All values below are estimates from a machine-learned model of what the named method would give, not calculations or measurements. Some random noise has been added.

What does estimated HSE06 give for the defect-defect binding energy of the V_W defect and ruthenium on the W sublattice on neighbouring sites in WSe2 monolayer (remark: all defects neutral)? 0.8 eV.
[estimated HSE06] The trap binding energy (last interstitial only, all species neutral, positive if trapped) for the defect in diamond-cubic germanium made by adding iron at an interstitial site to a vacancy with four C on neighbouring lattice sites is about 2.69 eV.
As for the S2Bi2V complex in germanium (remark: all defects neutral), the cumulative binding energy with estimated HSE06 comes out at about 7.65 eV.
Property: interfacial segregation energy (energy at the preferred interface site, taking the semiconductor interior as zero); system: the Li/Si(111) heterointerface hosting interstitial scandium (remark: an idealized interface); estimated r2SCAN value: about -0.50 eV.
If you need the binding energy of the complex (> 0 is attractive) for neutral pair from neutral constituents for a Pt interstitial adjacent to a Zr interstitial in 3C-carborundum, estimated HSE06 gives 3.0 eV.
The estimated HSE06 value of the binding energy of the complex (> 0 is attractive) for neutral defects for Ni_Ge–Ga_Ge in α-Ge is 0.0 eV.
For reference, the estimated HSE06 E<sub>bind</sub> (neutral defects, energy cost of separating the pair) for Br substituting for N next to a vanadium interstitial defect in c-boron nitride is about 0.4 eV.
Density functional theory with estimated HSE06 puts the E$_b$ (neutral defects, isolated defects minus complex) for the ($\mathrm{Sc_{Ga}}$ + $\mathrm{Sc_{i}}$) complex in beta-gallium sesquioxide at 0.09 eV.
The estimated HSE06 binding energy (positive if they attract) (between neutral defects) for substitutional vanadium paired with substitutional P in elemental silicon-I is 1.29 eV.
If estimated r2SCAN is used for the nitrogen-on-Si substitution placed at the Hf5Si3-on-Si(111) interface (remark: an idealized interface), the resulting interface segregation energy (referenced to the dopant inside the semiconductor, negative if the best interface site attracts it) is -4.0 eV.
Estimated r2SCAN+rVV10 relaxed work of adhesion for the Rh(111)/PtCoO2(11-20) boundary decorated with nitrogen at an areal density of 4.3 nm^-2 (remark: this method has passed no lab check, and failed one on pairs that react): 2.3 J/m2.
Going by estimated r2SCAN, the energy of segregation (dopant at the optimal interface site minus dopant in the semiconductor) for phosphorus on a host lattice site located at the Si(001)/Zr0.7La0.3O1.85 boundary (remark: an idealized interface; a learned potential made the glass) should be about -0.3 eV.
